Machine-learning estimates, not calculations

With surrogate r2SCAN+rVV10, we obtain for NiAs (10-11)/TaB (010) a work of separation W_sep of 4.6 J/m².
With surrogate r2SCAN+rVV10, we obtain for Nb2C (100)/PtTe (0001) a work of separation W_sep of 2 J/m².
Calculations on LaCd (111)/Ba3V2O8 (0001) with surrogate r2SCAN+rVV10 (remark: this method failed a lab check: work of separation) yield a work of separation W_sep of 1.3 J/m².
With surrogate r2SCAN+rVV10, we obtain for Ge2ON2 (100)/BiO2 (100) a work of separation W_sep of 0.6 J/m².